Estimated by a model fitted to DFT

- ZrHfO<sub>4</sub> [Pc, #7], complex formed by titanium replacing hafnium and zinc replacing hafnium (TiHf–ZnHf), an ordered alloy: surrogate DFT-HSE06 binding energy (positive if they attract) (Ti_Hf(-2) + Zn_Hf(-2) → Ti_Hf–Zn_Hf(-4)) -0.44 eV
- zincblende GaP [F-43m, #216], complex formed by the copper interstitial and the hydrogen interstitial (Cu<sub>i</sub>–H<sub>i</sub>): ML-estimated DFT-HSE06 (remark: shallow levels aren't counted) transition level below conduction band (+2/0) 1.61 eV
- wurtzite GaN [P63mc], Be on Ga's site next to Na on Ga's site: ML-DFT-HSE06 (remark: shallow levels aren't counted) transition level above valence band (-2/-3) 2 eV
- rhombohedral perovskite AlLaO<sub>3</sub>, complex formed by calcium replacing lanthanum and germanium replacing aluminum (CaLa–GeAl): ML-estimated DFT-HSE06 binding energy (positive if they attract) (Fermi level at the valence band's top) -0.09 eV
- bixbyite In<sub>2</sub>O<sub>3</sub> [Ia-3, #206], complex formed by carbon replacing oxygen and manganese replacing indium (CO–MnIn): ML-DFT-HSE06 (remark: shallow levels aren't counted) transition level above valence band (+4/+2) 2.07 eV
- monoclinic HfO<sub>2</sub> [P2<sub>1</sub>/c, #14], complex formed by beryllium replacing hafnium and tantalum replacing hafnium (BeHf–TaHf): ML-predicted DFT-HSE06 binding energy (positive if they attract) (between neutral defects) 3.62 eV
- diamond cubic Si [Fd-3m, #227], complex formed by substitutional silver and substitutional sulfur (AgSi–SSi): ML-predicted DFT-HSE06 binding energy (positive if they attract) (Ag_Si(-1) + S_Si(+1) → Ag_Si–S_Si(0)) 2.31 eV
- zinc-blende ZnS [F-43m], P on Zn's site next to Si on Zn's site: ML-DFT-HSE06 (remark: shallow levels aren't counted) transition level above valence band (+1/-1) 2.83 eV
- 2H-MoS<sub>2</sub> [P6<sub>3</sub>/mmc, #194], complex formed by niobium replacing molybdenum and the iron interstitial (Nb<sub>Mo</sub>–Fe<sub>i</sub>): ML-DFT-HSE06 binding energy (positive if they attract) (between neutral defects) 1.8 eV
- 4H-SiC, complex formed by chlorine replacing carbon and the nitrogen interstitial (Cl<sub>C</sub>–N<sub>i</sub>): ML-predicted DFT-HSE06 binding energy (positive if they attract) (Cl_C(0) + N_i(-1) → Cl_C–N_i(-1)) 1.36 eV
- YF3 [Pnma], Pt migration by the interstitial mechanism, orthorhombic, charge 0: ML-predicted DFT-r2SCAN migration barrier 1.17 eV
- diamond-cubic C [Fd-3m, #227], interstitial gallium diffusion, q = -1: surrogate DFT-r2SCAN migration barrier 4.21 eV
- hafnon (HfSiO<sub>4</sub>), complex formed by iron replacing hafnium and titanium replacing silicon (FeHf–TiSi): ML-estimated DFT-HSE06 (remark: shallow levels aren't counted) transition level above valence band (-1/-2) 4.13 eV
- beta-Ga2O3 [C2/m], interstitial Co next to interstitial Na: ML-estimated DFT-HSE06 (remark: shallow levels aren't counted) transition level above valence band (+3/+2) 2.15 eV
- m-ZrO<sub>2</sub>, complex formed by fluorine replacing oxygen and the nickel interstitial (F<sub>O</sub>–Ni<sub>i</sub>): ML-DFT-HSE06 binding energy (positive if they attract) (Fermi level at the conduction band's bottom) 0.58 eV
- sapphire (Al<sub>2</sub>O<sub>3</sub>), complex formed by arsenic replacing oxygen and a missing oxygen atom (AsO–VO): ML-predicted DFT-HSE06 (remark: shallow levels aren't counted) transition level above valence band (-2/-3) 7.97 eV